Q: What does ML-r²SCAN give for Cd2Si2SbP3 (C2) (remark: without LO-TO splitting)?
A: The highest phonon wavenumber at q = 0 (without LO–TO splitting) is 465 cm⁻¹.

Task: estimate the ML-r²SCAN result for Y2(SeO4)3 (R-3c) (remark: without LO-TO splitting).
Answer: highest phonon wavenumber at q = 0 (without LO–TO splitting) 1002 cm⁻¹

Task: estimate the ML-r²SCAN result for Bi2OS2 (Pnma) (remark: without LO-TO splitting).
Answer: highest phonon wavenumber at q = 0 (without LO–TO splitting) 508 cm⁻¹

Q: What does ML-r²SCAN give for α-PbBiVO5 (remark: without LO-TO splitting)?
A: The highest phonon wavenumber at q = 0 (without LO–TO splitting) is 867 cm⁻¹.

Task: estimate the ML-r²SCAN+rVV10 result for Cs4AsS5 (C2/m) (remark: without LO-TO splitting).
Answer: highest phonon wavenumber at q = 0 (without LO–TO splitting) 471 cm⁻¹

Task: estimate the ML-r²SCAN result for CrOCl (C2/m) (remark: without LO-TO splitting).
Answer: highest phonon wavenumber at q = 0 (without LO–TO splitting) 609 cm⁻¹

Q: What does ML-r²SCAN+U give for Li4Co2Si3O10 (C2/c) (remark: without LO-TO splitting)?
A: The highest phonon wavenumber at q = 0 (without LO–TO splitting) is 1050 cm⁻¹.

Q: What does ML-r²SCAN give for Bi4O3(BO3)2 (P2_1/c) (remark: without LO-TO splitting)?
A: The highest phonon wavenumber at q = 0 (without LO–TO splitting) is 1334 cm⁻¹.

Q: What does ML-r²SCAN give for Ag2Cr2Te7 (C2/m) (remark: without LO-TO splitting)?
A: The highest phonon wavenumber at q = 0 (without LO–TO splitting) is 231 cm⁻¹.

Q: What does ML-r²SCAN give for BaSnRuO6 (P-31c) (remark: without LO-TO splitting)?
A: The highest phonon wavenumber at q = 0 (without LO–TO splitting) is 687 cm⁻¹.

Task: estimate the ML-r²SCAN+rVV10 result for Y5Sb4La (I4/m) (remark: without LO-TO splitting).
Answer: highest phonon wavenumber at q = 0 (without LO–TO splitting) 166 cm⁻¹

Q: What does ML-r²SCAN+U give for In2TiO3 (Pnma) (remark: without LO-TO splitting)?
A: The highest phonon wavenumber at q = 0 (without LO–TO splitting) is 773 cm⁻¹.